Surrogate-model predictions

W2C (010)/TmTl (111) interface by ML-estimated r²SCAN+rVV10 -> work of separation 3.44 J/m²